Estimates, from a fitted model

Columns: ML-estimated enthalpy of formation [eV/atom]; ML-estimated atomic volume [Å³]
Tl2Po3: -0.13 35.2
PuPd2: -0.77 18.59
ThSn0.75Ag0.25: -0.63 28.3
NpBrO5: -1.62 16.70
U2GeH4O10: -2.24 12.77
Cs2NaPuF6: -3.49 19.16
Th0.9Eu0.1O1.925: -4.13 14.80
PuP2Se3: -0.89 24.3
UZnO4 (P-1, No. 2): -2.77 13.07
Th4RuB13: -0.68 11.84
LaU4 (P63/mmc, No. 194): 0.00 24.5
CaPuO3: -3.47 14.34
Y2.9Th0.1Fe5O12 (Ia-3d, No. 230): -2.60 11.90
MgZr2UO8: -3.49 12.55
Rb2LaAgPoCl8: -1.76 30.1
BaTh2Se5: -2.11 27.9
Th2As (I4/mcm, No. 140): -0.98 27.4
PaF5: -3.88 15.37
CsUO3: -3.16 17.26
Ac2Au5F21: -2.04 16.54
UWO6: -2.66 16.19
ThCd4Ge2C: -0.16 20.3
ThPd2: -0.93 20.3
PuMg2: -0.11 25.6
ThCu3: -0.19 17.35
SrThTi2I2O12: -2.39 14.25
U3Ta4Ga5Pb: -0.30 19.57
AlPo2Br7: -0.77 34.7
MnGeU: -0.42 18.23
U2SiH4S10: -0.87 21.3
ThTl2Br6: -1.53 34.3
PuCu3Ni3: -0.16 13.79